Output of a DFT surrogate for possibly hypothetical materials.

ML-r²SCAN with HSE06 band edges run on RhTe/4H-SiC (0001̄) stack (remark: this method failed a lab check) finished: Schottky barrier height for electrons = 1.47 eV
ML-r²SCAN with HSE06 band edges run on Zr₃In/Si (110) stack (remark: this method failed a lab check) finished: Schottky barrier height for electrons = 0.30 eV
ML-r²SCAN with HSE06 band edges run on W₅Si₃/Si (100) stack, with Ir segregation (remark: this method failed a lab check) finished: Schottky barrier height for electrons = 0.68 eV
ML-r²SCAN with HSE06 band edges run on CaPb₃/AlN (0001) stack (remark: this method failed a lab check) finished: Schottky barrier height for electrons = 2.27 eV
ML-r²SCAN with HSE06 band edges run on HfAl3 on AlGaN2(000-1) (remark: this method failed a lab check) finished: Schottky barrier height for electrons = 1.50 eV
ML-r²SCAN with HSE06 band edges run on ScRh₃/c-BN (001) stack (remark: this method failed a lab check) finished: Schottky barrier height for electrons = 3.47 eV
ML-r²SCAN with HSE06 band edges run on LaS/β-Ga₂O₃ (2̄01) stack (remark: this method failed a lab check) finished: Schottky barrier height for electrons = -0.18 eV
ML-r²SCAN with HSE06 band edges run on TiNiGa/4H-SiC (0001) stack (remark: this method failed a lab check) finished: Schottky barrier height for electrons = 1.02 eV
ML-r²SCAN with HSE06 band edges run on YSn₃/3C-SiC (110) stack (remark: this method failed a lab check) finished: Schottky barrier height for electrons = 0.67 eV
ML-r²SCAN with HSE06 band edges run on PdSn/BP (001) stack (remark: this method failed a lab check) finished: Schottky barrier height for electrons = 1.26 eV
ML-r²SCAN with HSE06 band edges run on La5Si3 on ZnO(0001) (remark: this method failed a lab check) finished: Schottky barrier height for electrons = -0.50 eV
ML-r²SCAN with HSE06 band edges run on ErGa₃/Si (111) stack, with Li segregation (remark: this method failed a lab check; 4f levels left out) finished: Schottky barrier height for electrons = 0.37 eV